Machine-learning estimates, not calculations

compound	system	theory	remark	+1/0 level, VBM-referenced [eV]
m-HfO2	single Ag atom replacing Hf next to interstitial Fe	ML-predicted HSE06	shallow levels aren't counted	1.68